monoclinic InCo8Fe4Si3 (space group C2)
functional: ML-r2SCAN
crystal density: 8.1 g/cm³